According to ML-r²SCAN, LaO3P in P2_1/c, #14 has a bulk modulus of 89 GPa. According to ML-HSE06 with spin–orbit coupling, In0.5625Ga0.4375As/Al0.1875Ga0.8125Sb on InP(001) (remark: this method failed a lab check) has a hole barrier from the first layer into the second of -0.75 eV. At the ML-r2SCAN+rVV10 level, BPH glass (atomic ratio B:P:H = 45:15:40, density 2.078 g/cm³) (remark: a learned potential made the glass) shows a formation energy of 0.09 eV/atom. According to ML-HSE06 with spin–orbit coupling, the InGaAs (In fraction 0.9375)/In0.6875Ga0.3125As0.625Sb0.375 heterojunction, coherently strained to (001)-oriented GaP (remark: this method failed a lab check) has a hole barrier from the first layer into the second of -0.47 eV. At the ML-r2SCAN with HSE06 band edges level, the point defect N_Se in GeNaSe2 in P-1, #2 (remark: further charges may be stable) shows a transition level above valence band (0/-1) of 0.86 eV. At the ML-r2SCAN+rVV10 with HSE06 band edges level, a Cr(100) contact to ML phosphorene (remark: this method failed a lab check) shows an electron barrier of 0.89 eV. According to ML-r²SCAN, the (111) face of Ac3O6Y in Ia-3, #206 has an ionization potential of 4.56 eV. At the ML-r²SCAN level, Mo3Si5 in P4/mmm, #123 shows a bulk modulus of 229 GPa. According to ML-r2SCAN+rVV10, Sm2Bi in I4/mmm has a plasma frequency of 2.95 eV. According to ML-r2SCAN+rVV10 with HSE06 band edges, a tetragonal HfO2(001)/orthorhombic Cs2Se3(110) heterostructure has a valence offset (film less substrate) of -3.48 eV. According to ML-r2SCAN+rVV10, Hg5NiO9TeZr in P2_1/c, #14 has an estimated band gap of 1.01 eV. At the ML-r2SCAN+rVV10 with HSE06 band edges level, Pd(111) on top of HfSiO4(100) shows an electron barrier of 3.30 eV. According to ML-HSE, the (001) face of Al2Ge2O7 in P2/m, #10 (from the bulk band edges) has an ionization potential of 9.72 eV. At the ML-r²SCAN level, Hf2Ni6Se12Zn3 in P4/mmm, #123 shows an estimated band gap of 0.00 eV. According to ML-HSE06 with spin–orbit coupling, In0.125Al0.6875Ga0.1875N/In0.1875Ga0.8125N on GaN(0001) (remark: this method failed a lab check) has an electron barrier from the first layer into the second of -0.92 eV. According to ML-r²SCAN, the (100) face of Al8CaSe16Zn3 in Pccn, #56 (from the bulk band edges) has an ionization potential of 6.16 eV.